At the ML-r2SCAN level, Zn5Au4 [P-1] shows an interband ε2 (2 eV) of 17.0.
According to ML-r2SCAN, CuAg$_2$Y$_3$ [Cmmm, no. 65] has an interband ε2 (2 eV) of 5.89.
According to ML-r2SCAN, Sn$_2$Y$_2$Sr$_4$CS [P6$_3$/mmc, no. 194] has an interband ε2 (2 eV) of 13.0.
At the ML-r2SCAN level, Pd$_3$CaN [Pm-3m, no. 221] shows an interband ε2 (2 eV) of 13.4.
At the ML-r2SCAN level, Hf4SiB [P4/mcc] shows an interband ε2 (2 eV) of 17.0.
According to ML-r2SCAN, Sc$_6$GeSi$_2$ [P-62m, no. 189] has an interband ε2 (2 eV) of 18.7.
At the ML-r2SCAN level, Zn$_4$Cu$_8$Ca [I4/mmm, no. 139] shows an interband ε2 (2 eV) of 9.5.
According to ML-r2SCAN, Mn$_5$AgSe$_6$ [C2/m, no. 12] has an interband ε2 (2 eV) of 4.11.
At the ML-r2SCAN level, In$_4$Pd [Pmm2, no. 25] shows an interband ε2 (2 eV) of 21.0.
At the ML-r2SCAN level, NiIn$_3$Pd$_4$ [P4/mmm, no. 123] shows an interband ε2 (2 eV) of 11.6.
According to ML-r2SCAN, PtNiZr$_2$ [P2$_1$/m, no. 11] has an interband ε2 (2 eV) of 20.5.
At the ML-r2SCAN level, GaTaTiN [P-6m2, no. 187] shows an interband ε2 (2 eV) of 19.4.
At the ML-r2SCAN level, Al$_2$Sc$_4$Hf [P4$_2$/mnm, no. 136] shows an interband ε2 (2 eV) of 16.6.
At the ML-r2SCAN level, Mg$_2$Zn$_3$Sb$_3$ [P6$_3$/mcm, no. 193] shows an interband ε2 (2 eV) of 23.5.
According to ML-r2SCAN, ZnRh$_4$Ta$_5$ [P4/mmm, no. 123] has an interband ε2 (2 eV) of 24.5.
According to ML-r2SCAN, FeCrRuTa [P2/m, no. 10] has an interband ε2 (2 eV) of 31.2.
According to ML-r2SCAN, Ag$_4$NiSi$_3$ [C2/m, no. 12] has an interband ε2 (2 eV) of 17.9.
At the ML-r2SCAN level, AuGaLa$_2$ [Amm2, no. 38] shows an interband ε2 (2 eV) of 17.4.
According to ML-r2SCAN, CdIrNiSc [F-43m, no. 216] has an interband ε2 (2 eV) of 13.9.
At the ML-r2SCAN level, BaMn2Al [P4/mmm] shows an interband ε2 (2 eV) of 14.2.
At the ML-r2SCAN level, VSr$_2$ [P-3, no. 147] shows an interband ε2 (2 eV) of 9.2.
At the ML-r2SCAN level, Al$_3$Ni$_4$Sr$_2$ [Cmce, no. 64] shows an interband ε2 (2 eV) of 14.3.
According to ML-r2SCAN, Cr$_2$TaU$_2$ [R-3m, no. 166] has an interband ε2 (2 eV) of 37.6.
At the ML-r2SCAN level, Ti2Ir2Rh [P4/mbm] shows an interband ε2 (2 eV) of 29.8.
According to ML-r2SCAN, Hf$_2$Te$_3$ [C2/m, no. 12] has an interband ε2 (2 eV) of 9.6.
At the ML-r2SCAN level, Ti$_{16}$Si$_{31}$P [C2, no. 5] shows an interband ε2 (2 eV) of 22.6.
According to ML-r2SCAN, Au$_2$Pt$_2$RuV$_3$ [Fm-3m, no. 225] has an interband ε2 (2 eV) of 31.0.
According to ML-r2SCAN, Ir$_2$CuV [Ama2, no. 40] has an interband ε2 (2 eV) of 46.3.
At the ML-r2SCAN level, Cr$_4$Nb$_2$C$_3$ [C2/m, no. 12] shows an interband ε2 (2 eV) of 25.1.
At the ML-r2SCAN level, Rh5GeB2 [Immm] shows an interband ε2 (2 eV) of 22.8.
According to ML-r2SCAN, ScYSi$_4$ [I4/mmm, no. 139] has an interband ε2 (2 eV) of 23.4.
At the ML-r2SCAN level, Sn2PtAu [P21/m] shows an interband ε2 (2 eV) of 21.0.